{"formula": "BeS4Zn3", "sg": "P-43m", "xc": "ML-hybrid DFT (HSE06)", "predicted E_gap [eV]": 4.0}
{"formula": "N7Sc5Sr9Zr", "sg": "P4bm", "xc": "ML-hybrid DFT (HSE06)", "predicted E_gap [eV]": 0.0}